Compound  Symmetry  Case  Theory  Vacuum work function [eV]
Rh6IrPt  P4/mmm  (112)-oriented surface  ML-DFT (r2SCAN)  5.3